These calculated values have been blurred a little, so none is exact.

Going by approximate HSE06, the ΔE_seg (bulk Ge → interface) for Tl substituting for Ge or Si at the Ge/Si(001) heterointerface (1.69·10¹⁴ at./cm²) should be about 0.0 eV.
Entry for the In0.5Al0.5As/In0.5Ga0.5As(001) heterostructure with an interfacial As atom replaced by Te (0.72·10¹⁴ at./cm²): approximate r2SCAN interface segregation energy with respect to a bulk-like site in In0.5Ga0.5As = about 0.1 eV.
Approximate HSE06 | Be in place of Ge or Si at the interface of Si0.5Ge0.5 on Si(110) (1.19×10¹⁴ per cm²) (remark: the alloy is an ordered stand-in) | ΔE_seg (bulk Si → interface) | -0.74 eV
If you need the interface segregation energy with respect to a bulk-like site in AlAs for the AlAs/GaAs(001) heterojunction with an interfacial Cu interstitial (0.78·10¹⁴ at./cm²), approximate r2SCAN gives about 0.00 eV.
The predicted interface segregation energy with respect to a bulk-like site in Si0.25Ge0.75 for H as an interstitial at the interface of Ge on Si0.25Ge0.75(001) (1.59×10¹⁴ per cm²) (remark: the alloy is an ordered stand-in), using approximate HSE06, is about 0.02 eV.
For the In0.5Al0.5As/In0.5Ga0.5As(001) heterostructure with an interfacial As atom replaced by S (1.44·10¹⁴ at./cm²), the interface segregation energy with respect to a bulk-like site in In0.5Al0.5As at the approximate HSE06 level of theory is -0.07 eV.
The approximate r2SCAN number for the ΔE_seg (bulk Ge → interface) of interstitial H at the Si0.5Ge0.5/Ge(001) interface (1.55·10¹⁴ at./cm²) (remark: the alloy is an ordered stand-in) is about -0.14 eV.
